Learned estimates of DFT results for materials that may not exist (not calculations):

Y2Cu3Ge (111) surface [#26] by ML-RPBE -> *NH2 adsorption energy ΔE from RPBE -1.05 eV
CuPd6Zn2 (221) surface [#136] by ML-RPBE -> hydrogen adsorption energy calculated with the RPBE functional -0.37 eV